ML-HSE06+SOC predicts that an AlGaN (Al fraction 0.1875)/In0.25Al0.4375Ga0.3125N heterostructure on GaN(0001) (remark: this method failed a lab check) has an electron barrier from the first layer into the second of -0.43 eV.

ML-HSE06+SOC gives In0.8125Al0.1875P/In0.3125Al0.6875As on GaSb(001) (remark: this method failed a lab check) an electron barrier from the first layer into the second of 0.21 eV.

ML-HSE06+SOC predicts that In0.375Ga0.625As/AlAs on In0.25Ga0.75As(001) (remark: this method failed a lab check) has an electron barrier from the first layer into the second of 0.52 eV.

ML-HSE06+SOC predicts that an In0.1875Al0.25Ga0.5625As/MgS heterostructure on GaAs(110) (remark: this method failed a lab check) has an electron barrier from the first layer into the second of 0.39 eV.

ML-HSE06+SOC predicts that Hg0.3125Mg0.6875S0.5Te0.5/Zn0.5Cd0.5Se0.25Te0.75 on GaAs(001) (remark: this method failed a lab check) has an electron barrier from the first layer into the second of 0.27 eV.

ML-HSE06+SOC predicts that an In0.25Ga0.75As0.3125P0.6875/In0.625Ga0.375As0.1875P0.8125 heterostructure on InP(001) (remark: this method failed a lab check) has an electron barrier from the first layer into the second of -0.09 eV.

ML-HSE06+SOC gives a GaAs/AlGaAs (Al fraction 0.625) heterostructure on AlAs(001) (remark: this method failed a lab check) an electron barrier from the first layer into the second of 0.32 eV.

ML-HSE06+SOC predicts that a GaAs0.4375P0.4375Sb0.125/In0.4375Al0.5Ga0.0625As0.6875P0.3125 heterostructure on In0.375Al0.625As(001) (remark: this method failed a lab check) has an electron barrier from the first layer into the second of 0.18 eV.

ML-HSE06+SOC predicts that an In0.25Al0.75As0.625P0.375/AlAs heterostructure on GaAs(110) (remark: this method failed a lab check) has an electron barrier from the first layer into the second of 0.00 eV.

ML-HSE06+SOC predicts that an InAlAs (In fraction 0.125)/Al0.1875Ga0.8125As0.875P0.125 heterostructure on In0.3125Ga0.6875P(001) (remark: this method failed a lab check) has an electron barrier from the first layer into the second of 0.25 eV.

ML-HSE06+SOC predicts that Al0.125Ga0.875As0.5625P0.4375/Al0.875Ga0.125P on Si(110) (remark: this method failed a lab check) has an electron barrier from the first layer into the second of -0.36 eV.

ML-HSE06+SOC predicts that an In0.375Ga0.625As0.75P0.25/AlAsP (P fraction 0.875) heterostructure on In0.125Ga0.875P(110) (remark: this method failed a lab check) has an electron barrier from the first layer into the second of -0.04 eV.

ML-HSE06+SOC predicts that a Si/InAlAs (In fraction 0.3125) heterostructure on Si0.75Ge0.25(001) (remark: this method failed a lab check) has an electron barrier from the first layer into the second of 0.41 eV.

ML-HSE06+SOC predicts that ZnSe0.9375Te0.0625/Cd0.0625Mg0.9375S on Si0.75Ge0.25(001) (remark: this method failed a lab check) has an electron barrier from the first layer into the second of 0.38 eV.

ML-HSE06+SOC predicts that In0.5Al0.25Ga0.25As/Hg0.375Mg0.625S0.5625Se0.4375 on InP(001) (remark: this method failed a lab check) has an electron barrier from the first layer into the second of -0.09 eV.

ML-HSE06+SOC predicts that In0.3125Ga0.6875P0.875Sb0.125/Al0.125Ga0.875As0.5625Sb0.4375 on GaAs(001) (remark: this method failed a lab check) has an electron barrier from the first layer into the second of 0.03 eV.